Estimated by a model fitted to DFT

Task: estimate the ML-r2SCAN+rVV10 result for NdZn(111) (Pm-3m) on top of Ta3AlC2(0001) (P63/mmc).
Answer: ideal work of separation 3.55 J/m²

Task: estimate the ML-r2SCAN+rVV10 result for LaRu2(100) (Fd-3m) on top of TaN(100) (Fm-3m).
Answer: ideal work of separation 2.6 J/m²

Q: What does ML-r2SCAN+rVV10 give for PtCoO2(0001) (R-3m) on top of NbO(110) (Pm-3m)?
A: The ideal work of separation is 4.67 J/m².

Q: What does ML-r2SCAN+rVV10 give for Nb(110) on WO3(001) (monoclinic tungsten trioxide structure) (remark: this method failed a lab check: a work of adhesion's change between two substrates)?
A: The ideal work of separation is 2.69 J/m².

Task: estimate the ML-r2SCAN+rVV10 result for LuRh2(100) (Fd-3m) on top of Ni3Si(100) (Pm-3m).
Answer: ideal work of separation 3.86 J/m²

Q: What does ML-r2SCAN+rVV10 give for LaZn(111) (Pm-3m) on top of AlGaN2(010) (Pmc21) [wurtzite (10-10)] (remark: this method failed a lab check: work of separation)?
A: The ideal work of separation is 2.07 J/m².

Q: What does ML-r2SCAN+rVV10 give for Ca(001)/NiSi2(110) (fluorite structure) (remark: this method has passed no lab check, and failed one on pairs that react)?
A: The ideal work of separation is 2.19 J/m².

Task: estimate the ML-r2SCAN+rVV10 result for GdSb(100) (Fm-3m) on top of Ba2PbO4(001) (I4/mmm) (remark: this method failed a lab check: work of separation).
Answer: ideal work of separation 1.75 J/m²

Task: estimate the ML-r2SCAN+rVV10 result for P63mc ZnO(0001)A on Fm-3m RbCl(100).
Answer: ideal work of separation 0.53 J/m²

Task: estimate the ML-r2SCAN+rVV10 result for Zr5Te4(100) (I4/m) on top of LaAlO3(11-20) (R-3c) (remark: this method failed a lab check: work of separation).
Answer: ideal work of separation 0.7 J/m²

Task: estimate the ML-r2SCAN+rVV10 result for Zr(10-10) (P63/mmc) on top of Bi12GeO20(100) (I23) (remark: this method failed a lab check: work of separation).
Answer: ideal work of separation 4.34 J/m²

Task: estimate the ML-r2SCAN+rVV10 result for TiAl(110) (P4/mmm) on top of Ni3P(100) (I-4).
Answer: ideal work of separation 3.76 J/m²